Surrogate-model predictions

Crystal; Case; Method; Remark; Result
gallium arsenide; complex of tungsten on the gallium site and silicon on the arsenic site; ML-HSE06; shallow levels aren't counted; charge-state transition level (+1/0) referenced to the VBM 0.75 eV
monoclinic hafnium oxide; complex of an interstitial iron atom and calcium on the hafnium site; surrogate HSE06; shallow levels aren't counted; charge-state transition level (+1/0) referenced to the VBM 2.45 eV
indium phosphide; complex of an interstitial nickel atom and antimony on the indium site; surrogate HSE06; -; binding energy of the complex (positive = bound) for (Sb(In)–Niᵢ)•• formed from Sb(In)•• + Niᵢ× 0.09 eV
gallium nitride; complex of an interstitial hydrogen atom and nickel on the gallium site; ML-predicted HSE06; shallow levels aren't counted; charge-state transition level (+1/0) referenced to the VBM 0.07 eV